Surrogate-model predictions

According to ML-estimated r2SCAN+rVV10, Fm-3m MgO(100) on Fm-3m CaO(100) has a work of separation of 0.5 J/m^2.